Task: estimate the ML model of a dielectric-dependent hybrid with spin–orbit coupling result for β-Al0.75Ga1.25O3/β-Al0.75In0.5Ga0.75O3 on β-Al0.5In0.25Ga1.25O3(−201) (remark: this method failed a lab check).
Answer: electron barrier from the first layer into the second -0.31 eV